Surrogate-model predictions

crystal; functional; remark; work of separation [J/m²]
fcc palladium(100)/tetragonal trinickel phosphide (100) stack; surrogate r²SCAN+rVV10; -; 3.57
orthorhombic cobalt digermanide (110)/rhombohedral boron subarsenide (0001) stack; surrogate r²SCAN+rVV10; this method failed a lab check: work of separation; 3.25
D0a TaNi3(100)/hexagonal sodium arsenide (0001) stack; surrogate r²SCAN+rVV10; this method failed a lab check: work of separation; 1.19
P-3m1 Sm2O2Se(01-11) on P-3m1 BaMg2Bi2(10-11); surrogate r²SCAN+rVV10; -; 0.64
P4/mmm FePt(001) on I-42m V3S(110); surrogate r²SCAN+rVV10; -; 3.99
paraelectric barium aluminate (0001)/loellingite iron diarsenide (010) stack; surrogate r²SCAN+rVV10; -; 0.77
CsCl-type SmRh(110)/cubic FeNi3(111) stack; surrogate r²SCAN+rVV10; -; 3.29
hexagonal titanium(0001)/tetragonal manganese dioxide (101) stack; surrogate r²SCAN+rVV10; this method failed a lab check: work of separation; 6.98
cubic trimolybdenum silicide (100)/monoclinic HZO(001) [ferroelectric hafnia (100)] stack; surrogate r²SCAN+rVV10; this method failed a lab check: work of separation; 2.07
orthorhombic CaAg(001)/orthorhombic SRO(100) stack; surrogate r²SCAN+rVV10; -; 2.86
R-3m NaYS2(10-14) on P42/nmc HfO2(001); surrogate r²SCAN+rVV10; -; 0.74
orthorhombic IrGe(001)/tetragonal dysprosium oxytelluride (101) stack; surrogate r²SCAN+rVV10; this method failed a lab check: work of separation; 1.28
rhombohedral zinc hexafluorostannate (01-12)/orthorhombic disilicon dinitride oxide (100) stack; surrogate r²SCAN+rVV10; -; 2.53
I4/mcm Co2B(211) on Pnma Cr3C2(101); surrogate r²SCAN+rVV10; -; 4.42
Fm-3m Cu(110) on Pm-3m BaZrO3(110); surrogate r²SCAN+rVV10; this method failed a lab check: work of separation; 1.33
F-43m BeS(110) on Imma Zn2SnO4(010) [spinel (110)]; surrogate r²SCAN+rVV10; -; 1.67